CaHg3Se4 (space group #215) | ML-GW (G0W0@r2SCAN) | predicted energy band gap: 0.95 eV
LaDySe2S (space group #62) | ML-DD-RSH-CAM with spin-orbit coupling (remark: 4f levels left out) | predicted energy band gap: 1.50 eV
MnPd3S (space group #166) | ML-DFT-HSE06 | predicted energy band gap: 0.00 eV
Mn6V2Cu3Au2S13 (space group I-4m2) | ML-evGW0 | predicted energy band gap: 0.92 eV
AlTaN2 (space group P63/mmc) | ML-DFT-HSE06 | predicted energy band gap: 1.53 eV
CaGdRu(PO4)3 (space group #1) | ML-DFT-HSE06 | predicted energy band gap: 2.14 eV
CeY3Si6N10 (space group #63) | ML-DFT-HSE06 | predicted energy band gap: 1.93 eV
InAl4As5 (space group P21) | ML-DFT-HSE06 | predicted energy band gap: 2.24 eV
Zn2Be8SeTe9 (space group Cm) | ML-HSE06 with spin-orbit coupling | predicted energy band gap: 2.37 eV
Mg14SnTe16 (space group #8) | ML-DFT-HSE06 | predicted energy band gap: 1.29 eV
VAs2O7 (space group #43) | ML-DFT-HSE06 | predicted energy band gap: 4.04 eV
AgNi2Cl6 (space group #162) | ML-DFT-HSE06 | predicted energy band gap: 0.00 eV
Bi12AuIn19O48 (space group #1) | ML-DFT-HSE06 | predicted energy band gap: 2.51 eV
rubidium nickel tribromide (space group #194) | ML-DFT-HSE06 | predicted energy band gap: 3.62 eV
SrNi(SO4)2 (space group #148) | ML-DFT-HSE06 | predicted energy band gap: 5.96 eV
FeSbSi2 (space group #63) | ML-DFT-HSE06 | predicted energy band gap: 0.00 eV
SrAg2Sn9Te2Se10 (space group #23) | ML-DFT-HSE06 | predicted energy band gap: 0.75 eV
BaPr2Re4O12 (space group #38) | ML-DFT-HSE06 (remark: 4f levels left out) | predicted energy band gap: 2.22 eV
YAlGeO5 (space group #55) | ML-GW (G0W0@HSE06) | predicted energy band gap: 7.25 eV
Ba4Lu2O4(O2)3 (space group #12) | ML-DFT-HSE06 | predicted energy band gap: 3.89 eV
RuZn7O3F13 (space group #2) | ML-DD-r2SCANH with spin-orbit coupling | predicted energy band gap: 3.94 eV
HgBiMg2O6 (space group #123) | ML-DFT-HSE06 | predicted energy band gap: 0.00 eV
Sn2BiTe2As2N (space group #12) | ML-DFT-HSE06 | predicted energy band gap: 0.14 eV
CuSrSnSe4 (space group #2) | ML-DFT-HSE06 | predicted energy band gap: 0.34 eV